Surrogate-model predictions

[ML-estimated HSE06] zinc-blende GaAs, hafnium in place of one gallium atom paired with iodine replacing an arsenic atom: complex binding energy with E_F at the valence band's top = -0.61 eV
[ML-estimated HSE06] InGaZnO4 (space group P2/m), strontium in place of one gallium atom beside silicon substituting for gallium, an ordered alloy: binding energy, neutral complex from neutral partners = 2.88 eV
[ML-HSE06] ferroelectric orthorhombic HfO2, nearest-neighbour configuration of the Al-on-Hf substitution and Fe occupying one Hf site: pair binding energy at total charge -3 = -0.11 eV
[ML-HSE06] diamond cubic Si, one Cu atom in an interstitial position in the first coordination shell of substitutional Pt on the Si site: pair binding energy (Pt_Si(0) + Cu_i(+1) → Pt_Si–Cu_i(+1)) = 0.49 eV
[surrogate HSE06] 3C-SiC (space group F-43m), nearest-neighbour configuration of O occupying one C site and Ga on the C sublattice: E_B (neutral) = 2.21 eV
[surrogate HSE06] bixbyite In2O3, Fe_In substitution paired with hafnium on the indium site: binding energy (attraction positive) for Fe_In(+1) + Hf_In(+1) → Fe_In–Hf_In(+2) = -0.19 eV
[estimated HSE06] germanium, complex of N in place of one Ge atom and a Cu atom at an interstitial site: binding energy (positive if they attract) (between neutral defects) = 1.48 eV
[surrogate HSE06] B4 ZnO, Y_Zn substitutional defect as a nearest neighbour of Re on the Zn sublattice: binding energy for E_F pinned at mid-gap = -0.79 eV
[ML-predicted HSE06] tetragonal SrTiO3 (space group I4/mcm), single W atom replacing Ti directly beside the Si_Sr substitutional defect: binding energy, neutral complex from neutral partners = 0.16 eV
[ML-predicted HSE06] cubic BN, Cu_B substitution paired with yttrium on the boron site: neutral binding energy = 1.03 eV
[surrogate HSE06] Si2N2O (space group Cmc21), nearest-neighbour configuration of a vacant O site and one Nb atom in place of a host Si atom: binding energy at E_F = the conduction band's bottom = 0.82 eV
[ML-HSE06] wurtzite AlN (space group P63mc), nearest-neighbour configuration of As substituting for N and As substituting for N: Fermi-level-dependent binding energy at mid-gap = 0.03 eV